Machine-learning estimates, not calculations

## monoclinic HfO2 (space group P21/c), nearest-neighbor pair of a N atom at an interstitial site and a N interstitial
surrogate HSE06 results
binding energy for E_F pinned at the conduction band's bottom: -1.05 eV

## α-GaN, F on N's site next to W on Ga's site
ML-estimated HSE06 results
association energy for F_N(0) + W_Ga(+1) → F_N–W_Ga(+1): 1.05 eV

## 4H-SiC, nearest-neighbour configuration of substitutional Bi on the C site and interstitial Cl
ML-estimated HSE06 results
Fermi-level-dependent binding energy at the valence band's top: -0.36 eV

## alpha-Al2O3 (space group R-3c), C_Al substitution paired with an iron atom at an interstitial site
surrogate HSE06 results
E_B (neutral): 3.17 eV